crystal, symmetry, system, method, remark, trap level Et − Ev (0/−) [eV]
Ir1 P2 Si3, No. 1, Si vacancy defect (Vac_Si), ML-hybrid DFT (HSE06), further charges may be stable, 0.68